| formula | symmetry | case | method | remark | result |
|---|---|---|---|---|---|
| CoLa₂SrO₆ | No. 227 | - | ML-HSE06 | - | high-frequency dielectric constant 5.1 |
| β-Al₀.₅In₀.₂₅Ga₁.₂₅O₃/β-Al₁.₂₅In₀.₅Ga₀.₂₅O₃ heterostructure grown on β-Ga₂O₃(001) | - | - | an ML model of a dielectric-dependent hybrid + SOC | this method failed a lab check | E_v(β-Al₀.₅In₀.₂₅Ga₁.₂₅O₃) - E_v(β-Al₁.₂₅In₀.₅Ga₀.₂₅O₃) 0.2 eV |
| Gd₂O₃ | No. 164 | (01-12)-oriented surface, from the bulk band edges | ML-r²SCAN | - | ionisation energy 5.2 eV |
| Nb₃Zr₁₅Y₃C₁₇ | No. 164 | - | ML-r²SCAN | - | ħω_p 2.5 eV |
| GaSb/In0.125Ga0.875As0.125Sb0.875 on GaSb(001) | - | - | ML-HSE06 + SOC | this method failed a lab check | E_v(GaSb) - E_v(In₀.₁₂₅Ga₀.₈₇₅As₀.₁₂₅Sb₀.₈₇₅) 0.0 eV |
| C2/m CuAl(001)/R3m BaTiO₃(11-20) | - | - | ML-r2SCAN+rVV10 with HSE06 band edges | this method failed a lab check | φ_Bn 0.2 eV |
| BeZrSi | No. 62 | neutral Be monovacancy, Be-rich regime | ML-r²SCAN | - | energy of formation 1.5 eV |
| Re₄La₂SrO₁₂ | No. 24 | - | ML-HSE06 | - | estimated VBM–CBM gap 2.3 eV |
| C₁₀H₁₄BaN₄O₈ | No. 2 | - | ML-r2SCAN+rVV10 | - | effective mass of electrons 11 m₀ |
| Mg₃La in contact with BAs(001) | - | - | ML-r2SCAN with HSE06 band edges | this method failed a lab check | φ_Bn 1.1 eV |
| BiOCl(001)/TiN(001) interface | - | - | ML-r2SCAN+rVV10 | this method failed a lab check | interfacial work of separation 0.5 J m⁻² |
| Ni₃MgLa₄O₁₂ | No. 1 | - | ML-r2SCAN+U | - | effective mass of electrons 1.0 m₀ |